{"compound": "NaScSnS3", "space_group": "P21/m", "method": "ML-r2SCAN+rVV10", "energy offset between the first and second valence bands [eV]": 0.613}
{"compound": "HfTiMoSb", "space_group": "F-43m", "method": "ML-DFT (r2SCAN)", "optical reflectivity R at 633 nm [%]": 51.7}
{"compound": "YTa₄Be₆Cr₄O₂₄", "space_group": "Cm", "method": "ML-r2SCAN+U", "d ln μ/d ln V of the magnetic moment μ": 0.24}
{"compound": "RbP (rubidium phosphide)", "space_group": "P2₁2₁2₁", "method": "ML-r2SCAN+rVV10", "energy offset between the first and second valence bands [eV]": 0.020}
{"compound": "KPd₂Se₂ (potassium palladium selenide)", "space_group": "I4/mmm", "method": "ML-DFT (r2SCAN)", "elastic modulus c13 [GPa]": 32}
{"compound": "SnO (tin oxide)", "space_group": "P4/nmm", "method": "ML-r2SCAN+rVV10", "maximum ωLO(Γ) [cm^-1]": 538}
{"compound": "La₆Ti₄Cu₃SiC₃", "space_group": "Cmmm", "method": "ML-DFT (r2SCAN)", "reflectance at the dip [%]": 43.8}
{"compound": "SnH3", "space_group": "C2/c", "method": "ML-r2SCAN shifted to the HSE06 gap", "estimated excess of the optical onset over the energy gap [eV]": 0.351}
{"compound": "Zn₄TeSeS₂", "space_group": "I-4", "method": "ML-r2SCAN+rVV10", "Young's modulus E [GPa]": 80}
{"compound": "(100)-oriented B2 SrS surface", "method": "ML-r2SCAN+rVV10", "E − E_VBM of occupied surface states [eV]": 0.413}
{"compound": "Ni₂ZrF₈ (nickel zirconium fluoride)", "space_group": "C2/m", "method": "ML-DFT (r2SCAN)", "elastic modulus c13 [GPa]": 59}
{"compound": "SrCa₄InAl₅ intermetallic", "space_group": "P-6m2", "method": "ML-DFT (r2SCAN)", "universal anisotropy index (5G_V/GR + KV/KR − 6)": 0.128}
{"compound": "SrNi₅Sb₂ (strontium nickel antimonide)", "space_group": "Immm", "method": "ML-DFT (r2SCAN)", "unscreened intraband plasma energy [eV]": 3.26}
{"compound": "calcium ferrite-type SrSc₂O₄", "system": "Ga_Sc defect, in the growth that favours it most", "method": "ML-r2SCAN with HSE06 band edges", "remark": "further charges may be stable", "E_f(q = 0, EF = E_VBM) [eV]": 0.54}
{"compound": "MgGeSb2", "space_group": "I-42d", "system": "O on Sb's site", "method": "ML-r2SCAN+rVV10 with HSE06 band edges", "remark": "further charges may be stable", "E_CBM - E(+1/0) [eV]": 0.91}
{"compound": "ZnSbAlSe4", "space_group": "I-4", "method": "ML-r2SCAN+rVV10", "phonon free energy at 100 K [meV per atom]": 22.1}
{"compound": "Ag₂PtN₃ (silver platinum nitride)", "space_group": "C2/m", "method": "ML-DFT (r2SCAN)", "color coordinate L*": 69.3}
{"compound": "Ca₃Mg₂Sn₇ intermetallic", "space_group": "R-3m", "method": "ML-DFT (r2SCAN)", "ħω of the lowest plasmon [eV]": 12.4}
{"compound": "C₁₀H₁₂N₂O", "space_group": "P-1", "method": "ML-DFT (r2SCAN)", "maximum ωLO(Γ) [cm^-1]": 3343}
{"compound": "HfNBr", "space_group": "R-3m", "system": "at 300 K", "method": "ML-r2SCAN+rVV10", "lattice thermal conductivity [W m-1 K-1]": 14.3}
{"compound": "KTlHgTe₂ (potassium thallium mercury telluride)", "space_group": "P2/c", "method": "ML-r2SCAN+rVV10", "volume per atom [Å³/atom]": 35.5}
{"compound": "CsPt₄HgAs (cesium platinum mercury arsenide)", "space_group": "Cmmm", "method": "ML-DFT (r2SCAN)", "unscreened intraband plasma energy [eV]": 2.86}
{"compound": "Ba₄Sn₃O₁₀ (barium tin oxide)", "space_group": "I4/mmm", "method": "ML-DFT (r2SCAN)", "universal anisotropy index (5G_V/GR + KV/KR − 6)": 0.095}
{"compound": "La₂PdBi₄ intermetallic", "space_group": "P-4m2", "method": "ML-r2SCAN+rVV10", "wavelength of the reflectance dip [nm]": 508}
{"compound": "AuSrO₂ (gold strontium oxide)", "space_group": "R-3m", "method": "ML-DFT (r2SCAN)", "cohesive energy per atom with spin-orbit coupling (SOC) [eV/atom]": 4.35}
{"compound": "Li₂MoO₃ (lithium molybdenum oxide)", "space_group": "C2/m", "method": "ML-DFT (r2SCAN)", "ν of the strongest IR band [cm^-1]": 438}
{"compound": "HgTeO₂F₂", "space_group": "Cmcm", "method": "ML-r2SCAN shifted to the HSE06 gap", "optical absorption coefficient for vertical transitions at a wavelength of 589 nm [per μm]": 0.0}
{"compound": "Rb6Y2Te3O13", "space_group": "R32", "method": "ML-DFT (r2SCAN)", "in-plane electron effective mass m*ab [mₑ]": 1.50}
{"compound": "Ru₂ZnN (ruthenium zinc nitride)", "space_group": "C2/m", "method": "ML-DFT (r2SCAN)", "largest magnetic moment from the spin density integrated over an atomic sphere [Bohr magnetons]": 0.33}
{"compound": "BiTiSbO₆", "space_group": "P312", "method": "ML-hybrid DFT (HSE06)", "estimated minimum direct energy gap [eV]": 3.23}
{"compound": "ordered BaTe₀.₅S₂.₅", "space_group": "Cm", "system": "at 300 K", "method": "ML-r2SCAN+rVV10", "κL,c [W m-1 K-1]": 1.10}
{"compound": "Ba₆Sr₅Mg₂Zn₃ intermetallic", "space_group": "Pca2₁", "method": "ML-hybrid DFT (HSE06)", "estimated band gap including spin-orbit coupling [eV]": 0.02}